Properties predicted by machine learning for known or invented materials (not first-principles results)

Task: estimate the ML-r²SCAN result for Pd9Pt2Bi in P4/mmm.
Answer: Fermi-level DOS including spin-orbit effects 1.2 per eV per atom

Task: estimate the ML-r²SCAN result for MgHf in Cmcm, orthorhombic.
Answer: Fermi-level DOS including spin-orbit effects 0.54 per eV per atom

Q: What does ML-r²SCAN give for Zn3AuAs8 in R-3?
A: The Fermi-level DOS including spin-orbit effects is 0.31 per eV per atom.

Task: estimate the ML-r²SCAN+rVV10 result for RbNiNpTe$_{3}$ in P3, trigonal.
Answer: Fermi-level DOS including spin-orbit effects 0.31 per eV per atom